{"formula": "cubic trisilver phosphate", "xc": "ML-r²SCAN", "effective mass of electrons [m0]": 0.4}
{"formula": "junction between MgS and Al0.25Ga0.75As0.5625Sb0.4375 on Ge(110)", "xc": "ML-HSE06 with spin–orbit coupling", "remark": "this method failed a lab check", "conduction band offset of the second layer with respect to the first layer [eV]": -0.3}
{"formula": "ZrTlGaF8", "sg": "R3m", "xc": "ML-QSGW", "predicted band gap E_g [eV]": 9.8}
{"formula": "Sr11Al14O32", "sg": "C2", "case": "Sr on Al's site", "xc": "ML-r²SCAN with HSE06 band edges", "remark": "further charges may be stable", "trap level E_t − E_v (−/0) [eV]": 1.9}